Machine-learning estimates, not calculations

| formula | functional | remark | work of separation [J/m²] |
|---|---|---|---|
| YSi (010) [Cmcm] deposited on Fe2B (211) [I4/mcm] | surrogate r²SCAN+rVV10 | - | 2.4 |
| ZrRu (110) [Pm-3m] deposited on BaMoO4 (101) [I41/a] | surrogate r²SCAN+rVV10 | this method failed a lab check: work of separation | 1.1 |
| Fm-3m LaSe(100) on Imma Zn2SnO4(100) [spinel (110)] | surrogate r²SCAN+rVV10 | this method failed a lab check: work of separation | 2.3 |
| LaB6 (111) [Pm-3m] deposited on Na2O (111) [Fm-3m] | surrogate r²SCAN+rVV10 | this method failed a lab check: work of separation | 0.6 |
| Fm-3m LaMg3(110) on Pm-3m RuAl(110) | surrogate r²SCAN+rVV10 | - | 3.1 |
| V(110) on WB(112) (α-MoB structure) | surrogate r²SCAN+rVV10 | this method has passed no lab check, and failed one on pairs that react | 5.5 |
| Zr5Al3C (0001) [P63/mcm] deposited on Ag2BaSnS4 (100) [I222] | surrogate r²SCAN+rVV10 | this method failed a lab check: work of separation | 2.5 |
| Pnma SrCaSi(001) on Pnma BiF3(101) | surrogate r²SCAN+rVV10 | - | 2.5 |
| BaPd (010) [Cmcm] deposited on YPt2 (110) [Fd-3m] | surrogate r²SCAN+rVV10 | - | 1.9 |
| NbPd3 (101) [I4/mmm] deposited on ScPdSb (110) [F-43m] | surrogate r²SCAN+rVV10 | this method failed a lab check: work of separation | 2.9 |
| Mo2C (010) [Pbcn] deposited on GaN (10-10) [P63mc] | surrogate r²SCAN+rVV10 | this method failed a lab check: work of separation | 3.2 |
| Pd (111) deposited on FeSi-type RhSi (110) | surrogate r²SCAN+rVV10 | this method has passed no lab check, and failed one on pairs that react | 3.8 |
| PaAs2 (001) [P4/nmm] deposited on Cr3C2 (001) [Pnma] | surrogate r²SCAN+rVV10 | - | 3.2 |
| FeAl3Si2 (110) [Pbcn] deposited on Si2N2O (010) [Cmc21] | surrogate r²SCAN+rVV10 | this method failed a lab check: work of separation | 2.5 |
| SrSn (010) [Cmcm] deposited on Ni2In3 (0001) [P-3m1] | surrogate r²SCAN+rVV10 | - | 1.1 |
| Pd7Se4 (110) [P21212] deposited on RbLaSe2 (10-14) [R-3m] | surrogate r²SCAN+rVV10 | this method failed a lab check: work of separation | 0.9 |
| P6/mmm BaAg5(10-10) on Pnma SrNbO3(010) | surrogate r²SCAN+rVV10 | - | 1.2 |
| Pmmn Ag3Sn(001) on P3121 IrGe4(10-11) | surrogate r²SCAN+rVV10 | - | 1.4 |
| Fm-3m Au(110) on Fd-3m ZnRh2O4(110) | surrogate r²SCAN+rVV10 | this method failed a lab check: work of separation | 1.9 |
| MnPt (110) [P4/mmm] deposited on Pt5Se4 (001) [P21/c] | surrogate r²SCAN+rVV10 | - | 2.2 |
| TiSi (110) [Pnma] deposited on ThRh3 (110) [Pm-3m] | surrogate r²SCAN+rVV10 | - | 4.8 |
| Ca (001) deposited on Ta-terminated TaN (10−11) (tungsten carbide type) | surrogate r²SCAN+rVV10 | this method has passed no lab check, and failed one on pairs that react | 2.4 |
| GaN (10-10) [P63mc] deposited on PbSb2O6 (11-20) [P-31m] | surrogate r²SCAN+rVV10 | - | 2.1 |
| Ga(010) on HfSi(111) (FeB structure) | surrogate r²SCAN+rVV10 | this method has passed no lab check, and failed one on pairs that react | 2.3 |
| P63/mmc Cd(0001) on R-3c Al2O3(0001) | surrogate r²SCAN+rVV10 | this method failed a lab check: work of separation | 0.8 |
| WC (10-11) [P-6m2] deposited on Th3N4 (01-15) [R-3m] | surrogate r²SCAN+rVV10 | this method failed a lab check: work of separation | 2.7 |
| ZrGe (010) [Pnma] deposited on YN (100) [Fm-3m] | surrogate r²SCAN+rVV10 | this method failed a lab check: work of separation | 1.7 |
| I4/mcm Zr2Ni(110) on P63/mmc MoTe2(0001) | surrogate r²SCAN+rVV10 | this method failed a lab check: work of separation | 1.5 |
| Cu3VSe4 (110) [P-43m] deposited on BaTiO3 (110) [P4mm] | surrogate r²SCAN+rVV10 | - | 0.8 |
| MgB2 (10-11) [P6/mmm] deposited on CuAl (11-2) [C2/m] | surrogate r²SCAN+rVV10 | - | 2.5 |
| P63/mmc V2AlC(0001) on Im-3m Cr(110) | surrogate r²SCAN+rVV10 | - | 4.8 |
| Mo3Al2C (110) [P4132] deposited on ScNi2 (110) [Fd-3m] | surrogate r²SCAN+rVV10 | - | 4.7 |